Wherever a method is named below, the value is a machine-learned estimate of what it would give, not a calculation or measurement. Some random noise has been added.

Entry for a film of Au(001) on CrB-type VB(111) with an amount of Zr equivalent to 2/3 ML at the interface (remark: not checked against measurements): surrogate r2SCAN relaxed separation work (lower of the values for leaving the impurity on the film or on the substrate) = 3.24 J/m².
[surrogate r2SCAN] The minimum segregation energy (interface minus semiconductor interior, at the most favourable site) for Ru at an interstitial site at the interface that Si(111) forms with Ni3Ge (remark: an idealized interface) is -1.72 eV.
Using surrogate HSE06, we find that the pair binding energy for one Pt atom in an interstitial position and an interstitial C atom side by side in cuprite Cu2O (remark: all defects neutral) is about 2.56 eV.
Note on a single Ca atom replacing La as a nearest neighbour of Hf at an interstitial site in LaAlO3 (R-3c): neutral-pair binding energy with surrogate HSE06 is 6.6 eV.
The table lists the surrogate HSE06 interstitial detachment energy (cost of moving the added interstitial far from the cluster, all species neutral) for a single Bi2V defect in Ge after capturing Mo at an interstitial site as 1.8 eV.
This section concerns ZnO(10-10) (wurtzite structure) coated with Cr(110), with 0.88 ML of N at the boundary (remark: this method failed a lab check: a work of adhesion's change between two substrates), whose work of separation (relaxed separated slabs minus the joined interface, per unit area, with the impurity on its preferred side) in surrogate r2SCAN+rVV10 is 0.9 J/m².
The predicted segregation energy (dopant energy at the best interface site minus that inside the semiconductor) for a single H interstitial at the Ge(111) face beneath a layer of La (fcc) (remark: an idealized interface), using surrogate r2SCAN, is -1.9 eV.
